Estimated by a model fitted to DFT

The Be_i-F_i complex in tetragonal SrTiO3 was studied in estimated HSE06, where its complex binding energy, Be_i(+2) + F_i(0) → Be_i–F_i(+2) equals 0.17 eV. Vacancy-assisted N on S sites (with V_S) [-1] in ZnS (space group F-43m) (zinc-blende) was studied in surrogate r2SCAN, where its energy barrier for diffusion (excluding formation) equals 2.57 eV. The W_Al-Zr_Al complex in wurtzite AlN was studied in surrogate HSE06, where its complex binding energy, W_Al(-1) + Zr_Al(-1) → W_Al–Zr_Al(-2) equals 1.31 eV. Within ML-estimated HSE06, a complex of substitutional P on the Ga site and a vacancy on the In sublattice at nearest-neighbour separation in InGaZnO4 (space group P2/m) (an ordered alloy) is found to have a stabilization energy of the pair in P_Ga(+2) + v_In(-3) → P_Ga–v_In(-1) of 2.03 eV. Within ML-HSE06, the first-neighbour pair formed by a vacant Ga site and a single Hf atom replacing Ga in wurtzite GaN (space group P63mc) is found to have a binding energy for all-neutral constituents of 2.82 eV. A complex of B at a Ge site and a K interstitial in rutile GeO2 was studied in ML-estimated HSE06, where its energy gain upon B_Ge(0) + K_i(+1) → B_Ge–K_i(+1) equals 0.73 eV. Si on Ga's site next to interstitial Be in β-Ga2O3 was studied in ML-predicted HSE06, where its binding energy associated with Si_Ga(+1) + Be_i(0) → Si_Ga–Be_i(+1) equals 0.06 eV. Within ML-predicted r2SCAN, Ga_int in the 0 charge state in Si (space group Fd-3m) (diamond-cubic) is found to have an energy barrier for diffusion (excluding formation) of 1.16 eV.